Machine-learning estimates, not calculations

| Crystal | Method | Remark | Result |
|---|---|---|---|
| Ni(001) on an AlN(10$\bar{1}$0) substrate | ML-predicted r²SCAN+rVV10 | this method failed its lab check | ideal work of separation (W$_{sep}$) 2.78 J/m2 |
| Pnma IrGe(001) on P4/mmm CuAu(101) | ML-predicted r²SCAN+rVV10 | - | separation work 2.4 J/m2 |